Calculated results with some random noise added

At the approximate HSE06 level, a nearest-neighbor pair of a Sc atom occupying a Ga site and a Ca atom occupying a Ga site in wurtzite GaN shows a neutral binding energy of -0.15 eV.